Surrogate-model predictions.

Task: estimate the ML-r²SCAN, against HSE06's band edges result for the point defect Brᵢ in HfTiO₄ (space group P-1).
Answer: energy separation between the deepest defect level and the nearest band edge 2.2 eV

Task: estimate the ML-r²SCAN+rVV10, against HSE06's band edges result for interstitial Mn in GeAsSe (space group Pnna).
Answer: energy separation between the deepest defect level and the nearest band edge 0.8 eV

Task: estimate the ML-r²SCAN+rVV10, against HSE06's band edges result for As on S's site in Zn3CdS4 (space group P-43m).
Answer: energy separation between the deepest defect level and the nearest band edge 1.3 eV

Task: estimate the ML-r²SCAN+rVV10, against HSE06's band edges result for Mo on P's site in Sr2AuP (space group P21/m).
Answer: energy separation between the deepest defect level and the nearest band edge 0.49 eV

Q: What does ML-r²SCAN, against HSE06's band edges give for Sb on S's site in K2Li2Zn3S5 (space group I-4)?
A: The energy separation between the deepest defect level and the nearest band edge is 1.7 eV.

Q: What does ML-r²SCAN+rVV10, against HSE06's band edges give for the point defect Cᵢ in Al₂AsP (space group P-4m2)?
A: The energy separation between the deepest defect level and the nearest band edge is 0.7 eV.

Q: What does ML-r²SCAN+rVV10, against HSE06's band edges give for the point defect Ni_Cu in Cu₂Ga₂Te₃S (space group C2)?
A: The energy separation between the deepest defect level and the nearest band edge is 0.47 eV.

Task: estimate the ML-r²SCAN+rVV10, against HSE06's band edges result for the point defect N_P in Al₁₃AsP₁₀S₃ (space group P3).
Answer: energy separation between the deepest defect level and the nearest band edge 0.33 eV

Task: estimate the ML-r²SCAN, against HSE06's band edges result for the point defect Hᵢ in Cu₃PSe₄ (space group Pmn2₁).
Answer: energy separation between the deepest defect level and the nearest band edge 0.41 eV

Q: What does ML-r²SCAN+rVV10, against HSE06's band edges give for the point defect Hᵢ in Bi₂GeS₄ (space group R-3m)?
A: The energy separation between the deepest defect level and the nearest band edge is 0.16 eV.

Q: What does ML-r²SCAN+rVV10, against HSE06's band edges give for the point defect P_S in Rb₂HfAs₂S₆ (space group P-3)?
A: The energy separation between the deepest defect level and the nearest band edge is 1.3 eV.

Task: estimate the ML-r²SCAN, against HSE06's band edges result for interstitial H in BaLaAlTiO6 (space group P4/nmm).
Answer: energy separation between the deepest defect level and the nearest band edge 0.6 eV

Q: What does ML-r²SCAN, against HSE06's band edges give for the point defect Cr_Y in Y₃BiO₆ (space group R-3)?
A: The energy separation between the deepest defect level and the nearest band edge is 1.5 eV.

Task: estimate the ML-r²SCAN, against HSE06's band edges result for the point defect Hᵢ in Li₂Ca₂Sn₂Te₅ (space group P-3m1).
Answer: energy separation between the deepest defect level and the nearest band edge 0.39 eV

Q: What does ML-r²SCAN, against HSE06's band edges give for the point defect Seᵢ in tri-α-PbO2-type ZnTa₂O₆?
A: The energy separation between the deepest defect level and the nearest band edge is 2.2 eV.

Task: estimate the ML-r²SCAN+rVV10, against HSE06's band edges result for the point defect Na_Ca in CaHgO₂ (space group R-3m).
Answer: energy separation between the deepest defect level and the nearest band edge 0.7 eV

Q: What does ML-r²SCAN, against HSE06's band edges give for the point defect Hᵢ in BaSrO₂ (space group R-3m)?
A: The energy separation between the deepest defect level and the nearest band edge is 0.9 eV.

Q: What does ML-r²SCAN, against HSE06's band edges give for interstitial Sr in CuInSnSe4 (space group I-4)?
A: The energy separation between the deepest defect level and the nearest band edge is 0.32 eV.

Task: estimate the ML-r²SCAN+rVV10, against HSE06's band edges result for interstitial P in Si3SbBr (space group P3m1).
Answer: energy separation between the deepest defect level and the nearest band edge 0.48 eV

Q: What does ML-r²SCAN, against HSE06's band edges give for Ta on Mo's site in Sr3MoO6 (space group R-3)?
A: The energy separation between the deepest defect level and the nearest band edge is 1.3 eV.

Q: What does ML-r²SCAN+rVV10, against HSE06's band edges give for interstitial H in KDyTe2 (space group R-3m) (remark: 4f levels left out)?
A: The energy separation between the deepest defect level and the nearest band edge is 0.8 eV.

Task: estimate the ML-r²SCAN, against HSE06's band edges result for the point defect Liᵢ in BiNbO₄ (space group P-1).
Answer: energy separation between the deepest defect level and the nearest band edge 0.42 eV

Q: What does ML-r²SCAN, against HSE06's band edges give for the point defect Sb_In in InGa₄N₅ (space group I-4m2)?
A: The energy separation between the deepest defect level and the nearest band edge is 0.43 eV.

Task: estimate the ML-r²SCAN, against HSE06's band edges result for the point defect Ir_Ge in Sr₂GeO₄ (space group Pnma).
Answer: energy separation between the deepest defect level and the nearest band edge 2.1 eV

Task: estimate the ML-r²SCAN, against HSE06's band edges result for the point defect Hᵢ in CdAl₂O₄ (space group Pnma).
Answer: energy separation between the deepest defect level and the nearest band edge 0.47 eV

Q: What does ML-r²SCAN+rVV10, against HSE06's band edges give for the point defect Hᵢ in InAsTe₃ (space group P-31m)?
A: The energy separation between the deepest defect level and the nearest band edge is 0.11 eV.

Task: estimate the ML-r²SCAN+rVV10, against HSE06's band edges result for the point defect Hᵢ in Sr₃In₂P₄ (space group Pnnm).
Answer: energy separation between the deepest defect level and the nearest band edge 0.30 eV

Q: What does ML-r²SCAN, against HSE06's band edges give for Fe on Ir's site in Ir3TaO7 (space group C2221)?
A: The energy separation between the deepest defect level and the nearest band edge is 0.8 eV.

Q: What does ML-r²SCAN, against HSE06's band edges give for the point defect Bᵢ in Mg₃Al₂N₄ (space group C2/c)?
A: The energy separation between the deepest defect level and the nearest band edge is 1.6 eV.

Task: estimate the ML-r²SCAN, against HSE06's band edges result for the point defect N_O in InSnTaO₆ (space group P312).
Answer: energy separation between the deepest defect level and the nearest band edge 2.0 eV

Q: What does ML-r²SCAN+rVV10, against HSE06's band edges give for the point defect Niᵢ in Li₂Sr₂Sn₂Te₅ (space group P-3m1)?
A: The energy separation between the deepest defect level and the nearest band edge is 0.47 eV.

Task: estimate the ML-r²SCAN+rVV10, against HSE06's band edges result for the point defect Bi_Se in CsInSe₂ (space group C2/c).
Answer: energy separation between the deepest defect level and the nearest band edge 1.2 eV